Rough figures, taken from calculations and perturbed at random

| compound | space group | system | theory | remark | result |
|---|---|---|---|---|---|
| 4H-carborundum | P63mc, hexagonal | (S_C + P_C) complex | approximate HSE06 | - | transition level above valence band (+1/0) 3.03 eV |
| monoclinic hafnium(IV) oxide | - | (In_Hf + Al_Hf) complex | approximate HSE06 | the host may rearrange around Al_Hf–In_Hf(0) | binding energy (positive if they attract) (Al_Hf(0) + In_Hf(0) → Al_Hf–In_Hf(0)) 1.48 eV |